Machine-learning estimates, not calculations

With ML-estimated r2SCAN+rVV10, we obtain for P63/mcm Hf5Ge3(10-10) on P63/mmc V2GaC(0001) a work of separation of 4.6 J/m².
With ML-estimated r2SCAN+rVV10, we obtain for Li(100) [Im-3m]/Ir2Si(100) [Pnma] a work of separation of 3.3 J/m².
With ML-estimated r2SCAN+rVV10, we obtain for LaInO3(100) [Pnma]/Na2S5(110) [Pnma] a work of separation of 0.7 J/m².
With ML-estimated r2SCAN+rVV10, we obtain for CaTe(100) [Fm-3m]/BaHCl(001) [P4/nmm] a work of separation of 0.7 J/m².